crystal & space group & method & hole effective mass m$_{h}$* [m₀] \\
\hline
triclinic Mn$_{16}$H$_{16}$Cl$_{2}$B$_{4}$ & No. 2 & ML-r2SCAN+rVV10 & 5.2 \\